# Properties predicted by machine learning for possibly hypothetical materials (not calculations)

[ML-DFT-r2SCAN] B2HfNi2 in No. 139: predicted E_gap = 0.00 eV